Output of a DFT surrogate for known or invented materials (not calculations)

compound; space group; functional; reflectance (450 nm) [%]
tetragonal Sr2TaIr4Ge3; #115; ML-r²SCAN; 43.7
ScCoTe4Pd; P-3m1; ML-r²SCAN; 48.8
orthorhombic SrGe; #62; ML-r²SCAN; 44.5
monoclinic HfNiCu2Zn; #11; ML-r²SCAN; 52.9
Cu5Ga2Sn; Pbam; ML-r²SCAN; 67.8
Ca3Mg4Pd4; Immm; ML-r²SCAN; 53.7
orthorhombic YSc2Si9Ir27; #59; ML-r²SCAN; 54.8
hexagonal Y2MgAl3; #194; ML-r²SCAN; 56.5
HoGa; Pm-3m; ML-r²SCAN; 62.4
B2 Mg0.5Hg0.5; -; ML-r²SCAN; 79.4
monoclinic AuAg3Ru2O6; #12; ML-r²SCAN; 30.6
triclinic La4Y2Ag3Ir3C3; #1; ML-r²SCAN; 44.4